Estimates, from a fitted model

For each compound: ML-estimated thermal conductivity k [W/(m K)]; ML-estimated bulk modulus K [gigapascals]
RbSe is 0.84, 16.3
YbCu3O3 is 2.26, 106
Al0.7In0.3As is 8.7, 71
Y0.9SbIr0.1Pd is 1.37, 101
Tl3SbPd3S10 is 1.30, 29.0
Eu2O10Ru2S is 3.70, 108
Rb9BiTe6 (#87) is 0.55, 14.4
Cu3VS3.97Te0.03 is 4.16, 47.7
NaZr2F9 is 2.11, 36.1
TbAuS3 is 1.79, 55
Hf6In2Rh (#189) is 11.9, 118
Sr2NiB2O6 is 3.15, 105
PrNiSb is 7.3, 82
Zn0.8Mg0.2Se is 4.39, 61
TeAs2 is 1.76, 45.8
Rb2TeO2 is 1.13, 27.4